Surrogate-model predictions

Compound & Method & Remark & Ideal work of separation [J/m²] \\
\hline
Mo(110) [Im3̄m] on top of CuI(101̄0) [P6₃mc] & estimated r²SCAN+rVV10 & this method failed a lab check: work of separation & 2.1 \\